Output of a DFT surrogate (not calculations)

Within ML-r²SCAN, Sn₄Ir₂Pd (R3̄m) is found to have a √⟨v_F²⟩ of 7.71 ×10⁵ m/s.
Within ML-r2SCAN+rVV10, GdCaTeS (R3m) is found to have a reflectivity at the dip wavelength of 14.9 %.